the Ca-Cd-Rh compound CaCdRh shows an ML-estimated Debye temperature of around 206 K.
Parameter used for gadolinium rhodium iridium germanide (GdRh0.26Ir0.74Ge) — ML-estimated Debye characteristic temperature: 271 K
Correction: the ML-estimated Debye temperature of Zr0.01Sn0.99As1.58Se0.39 is 191 K.
At room temperature the ML-estimated Debye temperature Θ_D of SrSi3Rh is approximately 350 kelvins.
The ML-estimated Debye temperature Θ_D associated with cerium nickel phosphide (CeNi2P2) is 320 K.
The ML-estimated Debye temperature of tin platinum palladium germanide (Sn2.202Pt2.094Pd0.954Ge0.75) is 210 K.
pretty sure the ML-estimated Debye temperature of terbium osmium boride (TbOs4B12) is 534 K
Sample: Si3Sb. Known ML-estimated Debye temperature: 318 K.
Slide 4: bismuth rhodium iridium sulfide (Bi2Rh2.8Ir0.7S2) at a glance
ML-estimated Debye temperature: 197 kelvin
One useful number: CaPtAl2 has an ML-estimated Debye temperature of 240 kelvin.
Just to confirm, the room-temperature ML-estimated characteristic Debye temperature of TaB12 (Fm-3m) is 731 K.